Estimates, from a fitted model

For each compound: ML-estimated bandgap [eV]; ML-estimated formation enthalpy [eV per atom]; ML-estimated ε_0; ML-estimated bulk modulus [GPa]
Al5CeLiTe10 is 1.42 -0.8 11.6 26.4
BiIn3Se6 is 1.18 -0.50 34.4 32.2
Ba4CaMo2S3Se6 is 1.04 -1.7 14.8 42.3
AgCu3O6Sn2 is 1.90 -1.1 9.3 118
BaB4S6.3Te0.7 is 2.91 -0.8 8.8 32.5
Dy2Mn2Rh3Br3O13 is 1.38 -1.8 10.5 88
AsSe0.85S0.15 is 1.73 -0.13 18.6 15.9
EuCu2SnSe3.92S0.08 is 1.55 -0.9 13.0 46.0
OVN2 is 1.30 -1.0 12.1 75
CuGeLi2Se4 is 1.53 -0.73 9.6 42.1
GaSe0.8Te0.2 is 1.86 -0.76 10.2 34.6
Al0.87O0.13N is 5.33 -1.6 9.0 192
SiZn0.98Hg0.02As2 is 1.81 -0.24 12.2 76
Te9Zn is 0.66 -0.08 47.3 25.3
RbAgS is 2.07 -0.79 9.7 25.9
cubic Ba2CuO6S (Fm-3m) is 2.75 -2.3 10.8 69
Ag1.16Li0.84GeS3 is 2.59 -0.60 8.8 44.8
tetragonal Bi2CeClO4 (P4/mmm) is 2.03 -2.2 23.9 76
Cl3H5N2SnZn is 3.64 -0.71 8.5 16.7
AgAl5Se8 is 2.81 -1.0 8.2 43.2
YErS3 is 2.42 -2.4 17.3 78
Ge3O6S6Tm4 is 3.19 -2.3 11.9 85
Rb2KBiBr6 is 2.65 -1.5 9.6 13.5
Zn0.99Bi0.01As0.01Se0.99 is 2.49 -0.8 9.5 63